Machine-learning estimates for possibly hypothetical materials (not first-principles results)

Formula  Space group  System  Functional  Remark  Result
SrAg₂P₄  Fddd  (1 1 3) facet  ML-r2SCAN+rVV10  -  E_vac − E_F 4.2 eV
Pb(111) on LiTaO3(10−10) (lithium niobate structure)  -  -  ML-r2SCAN+rVV10  this method failed a lab check  separation work 0.3 J/m2